Q: What does ML-r2SCAN+rVV10 give for Cu(001) bonded to La2O3(0001) (A-type sesquioxide type) (remark: this method failed a lab check)?
A: The ideal work of separation is 1.03 J/m^2.

Task: estimate the ML-r2SCAN+rVV10 result for Mo(110) on WO3(010) (monoclinic tungsten trioxide structure) (remark: this method failed a lab check).
Answer: ideal work of separation 1.85 J/m^2